Rough figures, taken from calculations and perturbed at random.

Applied to Ti3SiC2 on an InAs(001) substrate (remark: this method failed a lab check: a barrier's change between two contacts on one III–V crystal; this method failed a lab check: a barrier's change between two nitrides or other such compounds on Si or Ge), approximate r²SCAN with HSE06 band edges gives the n-type Schottky barrier as about -0.34 eV.
With exchange and correlation described by approximate r²SCAN+rVV10 with HSE06 band edges, the n-type Schottky barrier for Fd-3m LuRh2(110) on Pnnm FeAs2(010) (remark: this method failed a lab check: a barrier's change between two metals on one substrate) is about 0.84 eV.
Density functional theory with approximate r²SCAN+rVV10 with HSE06 band edges puts the n-type Schottky barrier for AuCu3-type TmIn3(111) on a cubic ZrO2(111) substrate (remark: this method failed a lab check: a barrier's change between two metals on one substrate; 4f levels left out) at 1.42 eV.
Approximate r²SCAN with hybrid band edges E_c(Al0.9Nb0.1O1.6) - E_c(GaN) for an Al0.9Nb0.1O1.6 gate dielectric on GaN (remark: a learned potential made the glass; this method failed a lab check: barrier for electrons): about 2.50 eV.
System: the Pt3Sn(111)–ML α-In2Se3 (octahedral In down) interface (remark: this method failed a lab check: a barrier's change between two contacts, against spectra); functional: approximate r²SCAN+rVV10 with HSE06 band edges; n-type Schottky barrier: about -0.69 eV.
The approximate r²SCAN+rVV10 with HSE06 band edges n-type Schottky barrier for fcc Ni(110) on a cubic GaSb(110) substrate (remark: this method failed a lab check: a barrier's change between two metals on one substrate) is 0.4 eV.
The n-type Schottky barrier for the Y(0001)–ML WSi2N4 interface (remark: the sheet didn't stay whole; this method failed a lab check: a barrier's change between two contacts, against spectra), according to approximate r²SCAN+rVV10 with HSE06 band edges, is about 1.2 eV.
For reference, the approximate r²SCAN+rVV10 with HSE06 band edges n-type Schottky barrier for the Sb(0001)–ML PtTe2 interface (remark: this method failed a lab check: a barrier's change between two contacts, against spectra) is 0.07 eV.
For hexagonal V2AlC(10-10) on a cubic SrSe(100) substrate (remark: this method failed a lab check: a barrier's change between two metals on one substrate), the n-type Schottky barrier expected from approximate r²SCAN+rVV10 with HSE06 band edges is about 0.9 eV.
In this work, the n-type Schottky barrier for Er3Si5 on Si(110), with segregated Mg (remark: this method failed its lab check; 4f levels left out) at the approximate r²SCAN with HSE06 band edges level is 0.10 eV.
For the n-type Schottky barrier of Co(0001) on CaCO3(10−14) (calcite structure), approximate r²SCAN+rVV10 with HSE06 band edges yields about 3.78 eV.
Within approximate r²SCAN+rVV10 with HSE06 band edges, the n-type Schottky barrier for P4/mmm NbIr(100) on I4/mmm Ba2SnO4(001) (remark: this method failed a lab check: a barrier's change between two metals on one substrate) comes to 0.2 eV.
For the n-type Schottky barrier for the Ir(100)–ML WSi2N4 interface (remark: this method failed a lab check: a barrier's change between two contacts, against spectra), the approximate r²SCAN+rVV10 with HSE06 band edges value is about 2.16 eV.
The value we adopt for the approximate r²SCAN+rVV10 with HSE06 band edges n-type Schottky barrier of the CoSi2(111)–ML SnSe2 interface (remark: this method failed a lab check: a barrier's change between two contacts, against spectra) is about -0.57 eV.
With the approximate r²SCAN+rVV10 with HSE06 band edges functional, the n-type Schottky barrier for tetragonal ZrH2(101) on a cubic CsF(100) substrate (remark: this method failed a lab check: a barrier's change between two metals on one substrate) works out to about 0.98 eV.
Using approximate r²SCAN with hybrid band edges, we find that the E_c(La0.7Nd0.3O1.5) - E_c(GaN) for a La0.7Nd0.3O1.5 gate dielectric on GaN (remark: a learned potential made the glass; this method failed a lab check: barrier for electrons; 4f levels left out) is about 2.0 eV.
